Bi5ZrTe4 (I4/m) | ML-r2SCAN+rVV10 | C33: 90 GPa
CuCd2InSe4 (I-42m) | ML-r²SCAN | C33: 70 GPa
Zn24PdAu (I4/mmm) | ML-r²SCAN | C33: 129 GPa
K2BSO4F3 (P-1) | ML-r²SCAN | C33: 46 GPa
PtRh5 (Cmmm) | ML-r²SCAN | C33: 445 GPa
Zr2IrIn (P21/m) | ML-r²SCAN | C33: 168 GPa
La2IC6 (C2/m) | ML-r²SCAN | C33: 84 GPa
CsPtGe (Cmce) | ML-r²SCAN | C33: 83 GPa
SbLuO3 (Pna21) | ML-r²SCAN | C33: 115 GPa
La6AsSe3O2 (C2/m) | ML-r2SCAN+rVV10 | C33: 127 GPa
BaAgScTe2S (Cmcm) | ML-r2SCAN+rVV10 | C33: 91 GPa
Sr2OGa3 (Fmmm) | ML-r²SCAN | C33: 110 GPa